Estimates from a network trained on simulations for real and hypothetical materials (not simulated directly).

formula	symmetry	system	theory	remark	result
GeAs2	Pmc21	-	ML-r²SCAN	-	estimated band gap E_g 1.1 eV
Mg2SnGeN4	Pmn2_1	C incorporated on the N sublattice (C_N)	ML-r2SCAN with HSE06 band edges	further charges may be stable	(-/0) charge transition level above the VBM 1.9 eV
I4/mcm Ni2B(110)/P6_3/m Ba4Ta2O9(0001) Schottky contact	-	-	ML-r2SCAN+rVV10 with HSE06 band edges	this method failed a lab check	E_c − E_F at the interface 2.7 eV
RbNaSrZrO5	C2/c	-	ML-r²SCAN	-	ε_∞ (r2SCAN) 3.1
Im-3m Li(110)/P4_32_12 ZnP2(001) interface	-	-	ML-r2SCAN+rVV10	this method failed a lab check	work of separation per unit area 1.3 J/m^2
SbPO2F14	P-6m2	-	ML-r2SCAN+rVV10	-	hole effective mass m_h* 28 m₀
Fm-3m Fe3Al(100)/P6_3/mcm Mn5Ge3(10-10) interface	-	-	ML-r2SCAN+rVV10	this method failed a lab check	work of separation per unit area 3.5 J/m^2
glassy Sn0.52Mg0.25In0.23O1.635	-	-	ML-r²SCAN	a learned potential made the glass	static relative permittivity ε_r 14
Ge7Sn channel with a Ho2O3 dielectric	-	-	ML-r2SCAN with hybrid band edges	a learned potential made the glass; this method failed a lab check; 4f levels left out	barrier height for electrons going from the semiconductor to the insulator 2.8 eV
Ba5Ga5Sn	P-6m2	(10-11) facet	ML-RPBE	-	E_ads of OH (RPBE) -1.6 eV
glassy Ta0.59Nb0.31Ge0.1O2.45	-	-	ML-r2SCAN+rVV10	a learned potential made the glass	per-atom formation energy -2.9 eV per atom
junction between β-(Al0.375Ga0.625)2O3 and β-Al0.75In0.5Ga0.75O3, coherently strained to (010)-oriented β-AlIn0.25Ga0.75O3	-	-	an ML model of a dielectric-dependent hybrid+SOC	this method failed a lab check	barrier height for electrons going from the first layer to the second layer -0.9 eV
Zn2Si3O8	C2/m	(010) facet, from the bulk band edges	ML-HSE	-	valence band maximum below the vacuum level 8.2 eV
Mg2Zn3B8SO16	P-1	(11-1) facet, from the bulk band edges	ML-HSE	-	valence band maximum below the vacuum level 7.7 eV
Be2SnSiN4	Pc	-	ML-r²SCAN	-	hole effective mass m_h* 1.2 m₀
AuGa3O6	P2/m	Mn incorporated on the Ga sublattice (Mn_Ga), defect formation energy minimized over growth conditions	ML-r2SCAN with HSE06 band edges	further charges may be stable	defect formation enthalpy with the Fermi energy at midgap 0.5 eV
Zr(0001) coating on Pt2Si(100) (ThH2 structure)	-	-	ML-r2SCAN+rVV10	this method failed a lab check	interface separation energy 4.4 J/m^2
Lu2(CN2)3	P6_322	-	ML-r²SCAN	-	hole effective mass m_h* 2.4 m₀
ML MoS2 channel with a Ta0.9Si0.1O2.45 dielectric	-	-	ML-r2SCAN with hybrid band edges	a learned potential made the glass; this method failed a lab check	barrier height for electrons going from the semiconductor to the insulator 1.1 eV
junction between InGaP (In fraction 0.25) and AlGaAs (Al fraction 0.5625), coherently strained to (001)-oriented InP	-	-	ML-HSE06+SOC	this method failed a lab check	barrier height for electrons going from the first layer to the second layer 0.2 eV
Ba2SrAl2As4	C2/m	Cr incorporated on the Al sublattice (Cr_Al)	ML-HSE	further charges may be stable	(-/0) charge transition level above the VBM 0.3 eV
P-43m Cu3NbSe4(100)/Pna2_1 BeSiN2(010) interface	-	-	ML-r2SCAN+rVV10	this method failed a lab check	work of separation per unit area 0.8 J/m^2
Amm2 BaTiO3(100) on Pbca ZnAs(100)	-	-	ML-r2SCAN+rVV10	this method failed a lab check	work of separation per unit area 0.6 J/m^2
P6/mmm YCu5(10-10) on Aem2 Bi2TeO5(100)	-	-	ML-r2SCAN+rVV10 with HSE06 band edges	this method failed a lab check	E_c − E_F at the interface 0.6 eV
Ca3Hf7Ag4	C2/m	interchange of one Hf atom and one Ag atom, charge: 0	ML-r²SCAN	-	close anti-site pair energy 0.9 eV
Hf7Al4Cr7In3B14	Cmmm	(010) facet	ML-r²SCAN	-	surface energy γ 0.9 J/m^2
MnHf3Al4	P4/mmm	(104) facet	ML-r²SCAN	-	work function 4.3 eV
Immm Rb2PtS2(011) on Fm-3m LiBr(110)	-	-	ML-r2SCAN+rVV10 with HSE06 band edges	-	barrier height for holes going from the film to the substrate 2.8 eV
SrZrN2	R-3m	-	ML-r2SCANh	-	ion-clamped dielectric constant 8
TiNiP2	Pnma	-	ML-r2SCAN, quasi-harmonic to first order	-	average linear CTE at 300 K (r2SCAN) 10 ppm/K
Cu5Au4Zn2	P2/m	-	ML-HSE	-	estimated band gap E_g 0.0 eV
CdCN3H6Cl3	Cc	-	ML-r2SCAN and r2SCAN+rVV10	-	ion-clamped dielectric constant 2.8